amorphous Ni$_{65}$Nb$_{22}$Co$_{13}$ (at.%) | ML-DFT (r2SCAN) (remark: a learned potential made the glass) | formation energy -0.1 eV/atom
interface between a-Al$_2$Sn$_2$O$_7$ and WSe$_2$ monolayer | ML-r2SCAN with hybrid band edges (remark: a learned potential made the glass; this method failed a lab check) | electron barrier -1.1 eV
amorphous Ta$_2$O$_5$–WO$_3$ (75.4 mol% Ta$_2$O$_5$, 24.6 mol% WO$_3$) | ML-r2SCAN+rVV10 (remark: a learned potential made the glass) | formation energy -2.9 eV/atom
Sb(0001)/Al-terminated 211 MAX-structured Ti$_2$AlN(0001) interface | ML-r2SCAN+rVV10 (remark: this method failed a lab check) | work of separation 0.8 J/m²
Zn3MoN4 in C2, (101) surface | ML-DFT (r2SCAN) | ionization potential 5.4 eV
Ba$_2$Rh$_2$Mg in C2/c | ML-DFT (r2SCAN) | energy of formation -0.3 eV per atom
Ni$_4$Zn$_3$B in P4/mmm | ML-DFT (r2SCAN) | bulk modulus 181 GPa
CaTiO$_3$/SrZr$_{0.5}$Sn$_{0.5}$O$_3$ grown on BaTiO$_3$(001) | an ML model of a dielectric-dependent hybrid + SOC (remark: this method failed a lab check) | electron barrier from the first layer into the second 2.3 eV
In0.75Al0.125Ga0.125P/In0.75Al0.25As0.125P0.875 on GaAs(001) | ML-HSE06 + SOC (remark: this method failed a lab check) | hole barrier from the first layer into the second 0.0 eV
amorphous La$_{0.5}$Si$_{0.46}$Sr$_{0.04}$O$_{1.51}$N$_{0.13}$ | an ML model of a learned potential | density 4.8 g/cm³
CaSr$_2$Pt in Cmcm | ML-r2SCAN+rVV10 | energy of formation -0.5 eV per atom
Rb$_7$Ca$_2$H$_{11}$ in C2/m | ML-r2SCAN+rVV10 | energy of formation -0.4 eV per atom